Estimates, from a fitted model

The ML-estimated linear thermal expansion coefficient associated with Mg0.9525Fe0.04Al0.0495Ga0.0055Si0.9525O3 (Pnma) is 3.9 10⁻⁶ K⁻¹.